Machine-learning estimates, not calculations

ML-estimated r2SCAN+rVV10 gives NbAu$_2$(11$\bar{2}$0) (P6/mmm) on NaI(110) (Fm$\bar{3}$m) (remark: this method failed a lab check: work of separation) a work of separation of 0.73 J/m².
ML-estimated r2SCAN+rVV10 predicts that Cmc21 Sr2Nb2O7(010) on P-4m2 AlInAs2(100) [zincblende (110)] has a work of separation of 1.21 J/m².
ML-estimated r2SCAN+rVV10 gives Bi$_2$Te$_2$Se(0001) (R$\bar{3}$m) on CdCl$_2$(0001) (R$\bar{3}$m) a work of separation of 0.17 J/m².
ML-estimated r2SCAN+rVV10 gives BeF$_2$(10$\bar{1}$0) (P3$_1$21) on InF$_3$(0001) (R$\bar{3}$c) a work of separation of 1.11 J/m².
ML-estimated r2SCAN+rVV10 predicts that Ti$_3$B$_4$(001) (Immm) on ZnSe(110) (F$\bar{4}$3m) (remark: this method failed a lab check: work of separation) has a work of separation of 1.62 J/m².
ML-estimated r2SCAN+rVV10 gives Fm-3m ScAs(100) on I4/mcm Ir3Si(110) a work of separation of 3.7 J/m².
ML-estimated r2SCAN+rVV10 predicts that Cr$_3$C$_2$(100) (Pnma) on NaCl(100) (Fm$\bar{3}$m) (remark: this method failed a lab check: work of separation) has a work of separation of 0.61 J/m².
ML-estimated r2SCAN+rVV10 predicts that Os(0001) (P6$_3$/mmc) on YGe(111) (Cmcm) has a work of separation of 3.2 J/m².
ML-estimated r2SCAN+rVV10 gives the Ag(001)/MoO$_2$(010) (tugarinovite structure) interface (remark: this method has passed no lab check, and failed one on pairs that react) a work of separation of 0.84 J/m².
ML-estimated r2SCAN+rVV10 predicts that TiH$_2$(101) (I4/mmm) on Nb$_5$Si$_3$(100) (I4/mcm) has a work of separation of 2.96 J/m².
ML-estimated r2SCAN+rVV10 gives CoAl(110) (Pm$\bar{3}$m) on BaMg$_2$Bi$_2$(10$\bar{1}$1) (P$\bar{3}$m1) (remark: this method failed a lab check: work of separation) a work of separation of 1.24 J/m².
ML-estimated r2SCAN+rVV10 gives Au(001) on YSi(111) (CrB structure) (remark: this method has passed no lab check, and failed one on pairs that react) a work of separation of 2.5 J/m².
ML-estimated r2SCAN+rVV10 gives P6/mmm LaGa2(10-11) on Pm-3m CsPbBr3(110) (remark: this method failed a lab check: work of separation) a work of separation of 0.69 J/m².
ML-estimated r2SCAN+rVV10 predicts that PtTe$_2$(0001) (P$\bar{3}$m1) on PtSe$_2$(0001) (P$\bar{3}$m1) has a work of separation of 0.34 J/m².
ML-estimated r2SCAN+rVV10 predicts that Y$_6$WO$_{12}$(01$\bar{1}$2) (R$\bar{3}$) on RbTmS$_2$(10$\bar{1}$1) (R$\bar{3}$m) has a work of separation of 1.06 J/m².
ML-estimated r2SCAN+rVV10 predicts that Fe$_3$Si(100) (Fm$\bar{3}$m) on Cr$_3$C$_2$(001) (Pnma) has a work of separation of 5.72 J/m².
ML-estimated r2SCAN+rVV10 gives PtSn(10$\bar{1}$1) (P6$_3$/mmc) on PtGe(001) (Pnma) a work of separation of 2.3 J/m².
ML-estimated r2SCAN+rVV10 predicts that C(0001) (P6$_3$/mmc) on YPd$_3$(100) (Pm$\bar{3}$m) has a work of separation of 0.73 J/m².
ML-estimated r2SCAN+rVV10 gives PtAl(110) (P2$_1$3) on TaN(11$\bar{2}$0) (P$\bar{6}$2m) a work of separation of 2.02 J/m².
ML-estimated r2SCAN+rVV10 predicts that Pnma SrRuO3(010) on Fm-3m CaO(100) (remark: this method failed a lab check: work of separation) has a work of separation of 1.14 J/m².
ML-estimated r2SCAN+rVV10 gives InTaO$_4$(110) (P2/c) on HfO$_2$(110) (Pca2$_1$) a work of separation of 3.5 J/m².
ML-estimated r2SCAN+rVV10 gives C(0001) (P6$_3$/mmc) on V$_2$GaC(0001) (P6$_3$/mmc) a work of separation of 2.21 J/m².
ML-estimated r2SCAN+rVV10 predicts that Ag$_3$Sn(001) (Pmmn) on WSi$_2$(101) (I4/mmm) has a work of separation of 1.88 J/m².
ML-estimated r2SCAN+rVV10 gives LaAlO$_3$(10$\bar{1}$4) (R$\bar{3}$c) on Cu$_2$SiS$_3$(010) (Cc) a work of separation of 1.31 J/m².
ML-estimated r2SCAN+rVV10 predicts that F-43m CuI(110) on Imma Zn2SnO4(001) [spinel (100)] has a work of separation of 0.82 J/m².
ML-estimated r2SCAN+rVV10 gives R-3m Ba2NF(01-12) on P2/c GdTaO4(010) a work of separation of 0.44 J/m².
ML-estimated r2SCAN+rVV10 gives the Ba(110)/HfSi(210) (FeB structure) interface (remark: this method has passed no lab check, and failed one on pairs that react) a work of separation of 1.54 J/m².
ML-estimated r2SCAN+rVV10 gives Co$_2$B(101) (I4/mcm) on BN(0001) (P6$_3$/mmc) (remark: this method failed a lab check: work of separation) a work of separation of 0.4 J/m².
ML-estimated r2SCAN+rVV10 predicts that V(110) (Im$\bar{3}$m) on MgNb$_2$O$_6$(100) (Pbcn) (remark: this method failed a lab check: work of separation) has a work of separation of 2.75 J/m².
ML-estimated r2SCAN+rVV10 gives P4132 Mo3Al2C(100) on I4/mcm W5Si3(100) a work of separation of 3.57 J/m².
ML-estimated r2SCAN+rVV10 predicts that Nb(100) (Im$\bar{3}$m) on Cu$_3$VS$_4$(100) (P$\bar{4}$3m) (remark: this method failed a lab check: work of separation) has a work of separation of 2.71 J/m².
ML-estimated r2SCAN+rVV10 predicts that the AgMg(110)/C(111) (diamond structure) interface (remark: this method failed its lab check) has a work of separation of 1.01 J/m².